Formula, Symmetry, System, Method, Remark, Result
film of AlSb(110) on BaPdS₂(110), -, -, ML-r2SCAN+rVV10 with HSE06 band edges, -, barrier height for electrons going from BaPdS₂ to AlSb 1.05 eV
yttrium palladium zinc silicide Y₂Pd₄ZnSi₃, #115, -, ML-r2SCAN, -, solar absorptance of an opaque sample 38.0 %
MgK₄Al₈ intermetallic, #139, -, ML-r2SCAN, -, reflectance at a wavelength of 450 nm 62.1 %
Sr₄(CCl₂)Cl₂, #62, -, ML-r2SCAN, -, E_CB2 − E_CB1 0.07 eV
La₇Ru₂Au₂ intermetallic, #44, -, ML-r2SCAN, -, lowest plasmon frequency 10.9 eV
VW4Mo2, P-1, -, ML-r2SCAN, -, interband imaginary permittivity ε″ at 3 eV 21.5
Na₄GeSi₂Te₆, #5, -, ML-r2SCAN+rVV10 shifted to the HSE06 gap, -, direct absorption onset at α = 10 μm⁻¹ 2.45 eV
LiNbO3-type MgSnO₃, -, "Oᵢ center, growth conditions giving the lowest defect formation energy", ML-r2SCAN with HSE06 band edges, further charges may be stable, formation energy in the 0 charge state with the Fermi level at the valence band maximum 3.41 eV
HoCu₂Al intermetallic, #225, -, ML-r2SCAN, "probably metallic, and in good metals electrons carry most of the heat", κ_min 0.786 W/mK
lanthanum manganese indium germanide La₂MnIn₃Ge₄, #115, -, ML-r2SCAN, -, shear sound velocity 1.51 km s⁻¹
copper calcium fluoride Cu₂CaF₆, #189, -, ML-r2SCAN, -, lattice vibrational free energy at 50 K 49.0 meV atom⁻¹
Rb2LiNbS4, Fddd, -, ML-r2SCAN, -, r2SCAN-calculated gap in the absence of spin-orbit effects 2.64 eV